Machine-learning estimates, not calculations

CdS(10-10) [P63mc] on Sr2Sn(101) [Pnma]; surrogate r²SCAN+rVV10; interface separation energy: 1.4 J m-2